Output of a DFT surrogate (not calculations).

ML-r²SCAN run on tetragonal Bi₂RhSr (P4/nmm) finished: plasmonic quality −ε1/ε2 at 633 nm = 0.6
ML-r²SCAN run on monoclinic Rh₂Au₃Y₄ (P2/m) finished: plasmonic quality −ε1/ε2 at 633 nm = 0.2
ML-r2SCAN+rVV10 run on tetragonal Nb₂Se (P4/nmm) finished: plasmonic quality −ε1/ε2 at 633 nm = 0.0
ML-r²SCAN run on monoclinic Ga₂IrMg₈ (C2/m) finished: plasmonic quality −ε1/ε2 at 633 nm = 0.3
ML-r²SCAN run on hexagonal In₂Pd₄CaSr (P-6m2) finished: plasmonic quality −ε1/ε2 at 633 nm = 0.8
ML-r²SCAN run on YSn2Ag (Cmcm) finished: plasmonic quality −ε1/ε2 at 633 nm = 0.2
ML-r²SCAN run on FeAu6Ge (P4/mmm) finished: plasmonic quality −ε1/ε2 at 633 nm = 0.6
ML-r²SCAN run on tetragonal AgPt₅Sb (P4/mmm) finished: plasmonic quality −ε1/ε2 at 633 nm = 0.5
ML-r²SCAN run on HfNiIr (Cmcm) finished: plasmonic quality −ε1/ε2 at 633 nm = 0.0
ML-r²SCAN run on orthorhombic In₂AlPd₂ (Cmc2₁) finished: plasmonic quality −ε1/ε2 at 633 nm = 0.2
ML-r²SCAN run on PtNi2Ge2 (Cmcm) finished: plasmonic quality −ε1/ε2 at 633 nm = 0.2
ML-r²SCAN run on orthorhombic Co₃AlZrY₃C₁₆ (Cmmm) finished: plasmonic quality −ε1/ε2 at 633 nm = 0.2
ML-r²SCAN run on Ta2MoPd (Fm-3m) finished: plasmonic quality −ε1/ε2 at 633 nm = 0.0
ML-r²SCAN run on hexagonal Pd₈Sn₇Mg₃ (P-6m2) finished: plasmonic quality −ε1/ε2 at 633 nm = 0.5
ML-r²SCAN run on TiLa2Rh (P63/mmc) finished: plasmonic quality −ε1/ε2 at 633 nm = 0.2
ML-r²SCAN run on orthorhombic AlIr₆Sc₅ (Immm) finished: plasmonic quality −ε1/ε2 at 633 nm = 0.5
ML-r²SCAN run on tetragonal Zn₄Ag₃CuLa₂ (P-4m2) finished: plasmonic quality −ε1/ε2 at 633 nm = 1.0
ML-r²SCAN run on tetragonal NiFe₂MnY₂La₂ (P4/mmm) finished: plasmonic quality −ε1/ε2 at 633 nm = 0.2
ML-r²SCAN run on La2Hf5N8 (I4/mmm) finished: plasmonic quality −ε1/ε2 at 633 nm = 0.0
ML-r²SCAN run on rhombohedral Co₂Cr₂Zr₄Ge (R3m) finished: plasmonic quality −ε1/ε2 at 633 nm = 0.0
ML-r²SCAN run on Al4Bi15Au5 (P4/mmm) finished: plasmonic quality −ε1/ε2 at 633 nm = 0.6
ML-r²SCAN run on tetragonal In₃Sc₄Hf₈Sb₃C₆ (P4/mmm) finished: plasmonic quality −ε1/ε2 at 633 nm = 0.0
ML-r²SCAN run on orthorhombic Zn₅Au₂Y (Immm) finished: plasmonic quality −ε1/ε2 at 633 nm = 0.7
ML-r²SCAN run on tetragonal Ga₂AgMnSr (P4/nmm) finished: plasmonic quality −ε1/ε2 at 633 nm = 0.6
ML-r²SCAN run on Y3Mg14Pd3Se (P2221) finished: plasmonic quality −ε1/ε2 at 633 nm = 0.7
ML-r²SCAN run on hexagonal Ga₄ZnNi₃Ca₂ (P-62m) finished: plasmonic quality −ε1/ε2 at 633 nm = 0.8
ML-r²SCAN run on BaGaSn4 (F-43m) finished: plasmonic quality −ε1/ε2 at 633 nm = 0.7
ML-r²SCAN run on tetragonal Ni₂EuP₂ (I4/mmm) finished: plasmonic quality −ε1/ε2 at 633 nm = 0.1
ML-r²SCAN run on tetragonal Rh₃Ni₄ (I4/mmm) finished: plasmonic quality −ε1/ε2 at 633 nm = 0.7
ML-r²SCAN run on triclinic Cu₂Ga₂Zn₂MgCa₃ (P1) finished: plasmonic quality −ε1/ε2 at 633 nm = 0.5
ML-r²SCAN run on hexagonal Au₃La₇ (P6₃mc) finished: plasmonic quality −ε1/ε2 at 633 nm = 0.7
ML-r²SCAN run on hexagonal Ru₆SiSb₂ (P-62m) finished: plasmonic quality −ε1/ε2 at 633 nm = 0.1